Machine-learning estimates, not calculations

When Mo on B's site next to interstitial H in h-BN in P63/mmc is calculated with estimated HSE06 (remark: shallow levels aren't counted), the trap level E_t − E_v (+2/+1) is 1.14 eV. When Mo migration by the interstitial mechanism in TiO2 in I41/amd (anatase, charge +3) is calculated with surrogate HSE06, the migration barrier is 1.53 eV. We ran ML-estimated HSE06 on the complex formed by beryllium substituting for hafnium and tellurium substituting for oxygen in monoclinic hafnium(IV) oxide (remark: shallow levels aren't counted) and found that its trap level E_t − E_v (+4/+2) is 1.43 eV. When P migration by the vacancy mechanism in Y2O3 in Ia-3 (bixbyite, on O's site, paired with a vacancy of O, charge -1) is calculated with estimated HSE06, the migration barrier is 3.02 eV. When the complex formed by copper substituting for molybdenum and hydrogen at an interstitial site in 2H-moly disulfide in #194 is calculated with ML-predicted HSE06, the binding energy of the complex (positive means attraction) for Cu_Mo′′ + Hᵢ• -> (Cu_Mo-Hᵢ)′ is 1.59 eV. When O on Al's site next to S on O's site in rhombohedral LaAlO3 in R-3c is calculated with surrogate HSE06, the binding energy of the complex (positive means attraction) for O_Al• + S_O× -> (O_Al-S_O)• is 1.79 eV. When the complex formed by carbon substituting for oxygen and iron substituting for gallium in monoclinic gallium sesquioxide is calculated with ML-estimated HSE06 (remark: shallow levels aren't counted), the trap level E_t − E_v (0/-1) is 3.59 eV. We ran ML-HSE06 on the complex formed by arsenic substituting for fluorine and lithium substituting for calcium in CaF₂ (calcium difluoride) in #225 (remark: shallow levels aren't counted) and found that its trap level E_t − E_v (+1/0) is 4.03 eV. We ran surrogate HSE06 on Ti on Zr's site next to interstitial N in monoclinic ZrO2 in P21/c and found that its binding energy of the complex (positive means attraction) for Ti_Zr•• + Nᵢ••• -> (Ti_Zr-Nᵢ)••••• is 0.98 eV. We ran ML-predicted r²SCAN on bromine diffusing interstitially in zinc-blende boron monoarsenide (charge state -1) and found that its migration barrier is 1.55 eV. We ran ML-predicted HSE06 on the complex formed by silicon substituting for aluminum and nickel at an interstitial site in zinc-blende aluminium arsenide in #216 and found that its binding energy of the complex (positive means attraction) for Si_Al• + Niᵢ× + 2 e⁻ -> (Si_Al-Niᵢ)′ is 0.16 eV. When the complex formed by indium substituting for carbon and magnesium substituting for silicon in 4H-carborundum is calculated with ML-estimated HSE06, the binding energy of the complex (positive means attraction) for In_C•• + Mg_Si× -> (In_C-Mg_Si)•• is 2.61 eV. We ran estimated HSE06 on the complex formed by boron substituting for silicon and magnesium substituting for silicon in zinc-blende Si₀.₅Ge₀.₅ (long-range-ordered alloy) (remark: shallow levels aren't counted) and found that its trap level E_t − E_v (-1/-2) is 0.42 eV. We ran ML-predicted r²SCAN on ruthenium diffusing interstitially in wurtzite gallium mononitride (charge state +4) and found that its migration barrier is 1.94 eV. We ran surrogate HSE06 on the complex formed by carbon substituting for oxygen and a magnesium vacancy in periclase (magnesium monoxide) and found that its binding energy of the complex (positive means attraction) for C_O• + V_Mg′′ -> (C_O-V_Mg)′ is 2.13 eV. When the complex formed by silver substituting for gallium and magnesium substituting for gallium in zinc-blende gallium monophosphide in #216 is calculated with surrogate HSE06, the binding energy of the complex (positive means attraction) for Ag_Ga′′ + Mg_Ga′ -> (Ag_Ga-Mg_Ga)′′′ is -0.64 eV. When the complex formed by hydrogen at an interstitial site and vanadium at an interstitial site in ZrSiO₄ (zirconium(IV) silicate) in #141 is calculated with surrogate HSE06 (remark: shallow levels aren't counted), the trap level E_t − E_v (+4/+3) is 2.02 eV. We ran ML-predicted HSE06 on the complex formed by cobalt at an interstitial site and lithium at an interstitial site in c-elemental silicon and found that its binding energy of the complex (positive means attraction) for p-type limit, E_F = E_v is -0.28 eV. When the complex formed by boron substituting for scandium and tin substituting for scandium in C-type scandium sesquioxide is calculated with ML-estimated HSE06, the binding energy of the complex (positive means attraction) for B_Sc′′ + Sn_Sc′ -> (B_Sc-Sn_Sc)′′′ is 0.4 eV. When the complex formed by barium substituting for tin and vanadium at an interstitial site in alpha-tin(II) oxide in #129 is calculated with estimated HSE06, the binding energy of the complex (positive means attraction) for Ba_Sn× + vanadiumᵢ• -> (Ba_Sn-vanadiumᵢ)• is 0.18 eV. We ran estimated HSE06 on the complex formed by hafnium substituting for tungsten and oxygen at an interstitial site in 2H-tungsten(IV) selenide (remark: shallow levels aren't counted) and found that its trap level E_t − E_v (-1/-2) is 0.67 eV. When the complex formed by substitutional nickel and substitutional phosphorus in diamond-cubic germanium in #227 is calculated with ML-HSE06, the binding energy of the complex (positive means attraction) for Ni_Ge× + P_Ge• -> (Ni_Ge-P_Ge)• is 0.39 eV. We ran ML-HSE06 on the complex formed by arsenic substituting for aluminum and scandium substituting for aluminum in 2H-aluminium nitride (remark: shallow levels aren't counted) and found that its trap level E_t − E_v (0/-2) is 4.86 eV. We ran ML-estimated HSE06 on the complex formed by potassium substituting for silicon and a nitrogen self-interstitial in beta-trisilicon tetranitride (remark: shallow levels aren't counted) and found that its trap depth E_c − E_t (+2/+1) is 5.09 eV.